Estimates for ideal, clean interfaces

AuSn(10-10) (P6_3/mmc)/MnPd(001) (P4/mmm) | ML-estimated r2SCAN+rVV10 | work of separation 2.52 J/m²
TbZn(100) (Pm-3m)/ZrSi2(021) (Cmcm) | ML-estimated r2SCAN+rVV10 | work of separation 2.87 J/m²